Machine-learning estimates, not calculations

formula & symmetry & case & functional & remark & result \\
\hline
SiC & - & W_int [+2], 4H & surrogate r2SCAN & - & migration barrier 2.8 eV \\
HfO2 & Pca21 & first-neighbour pair formed by Nb occupying one Hf site and an extra Na atom between lattice sites & estimated HSE06 & - & E_B (neutral) 1.66 eV \\
wurtzite GaN & - & single W atom replacing Ga paired with a vacant N site at nearest-neighbour distance & surrogate HSE06 & shallow levels aren't counted & transition level above valence band (+1/0) 2.32 eV \\